These calculated values have been blurred a little, so none is exact

* InP (F-43m), tin migration by the interstitial mechanism, zinc-blende, charge +2: approximate r2SCAN migration barrier (in all three dimensions) 1.07 eV
* rhombohedral YOF, +1 state of Ga_i: approximate r2SCAN migration barrier (within the (0 0 1) plane) 1.13 eV
* 4H-SiC (P63mc), complex of N at a site normally held by C and Be occupying one Si site at nearest-neighbour separation: approximate HSE06 binding energy (positive if they attract) (Be_Si(-2) + N_C(+1) → Be_Si–N_C(-1)) 2.35 eV
* wurtzite ZnO, extra Li atom between lattice sites and N substituting for O on neighbouring sites: approximate HSE06 reaction energy gain for N_O(-1) + Li_i(+1) → N_O–Li_i(0) 0.68 eV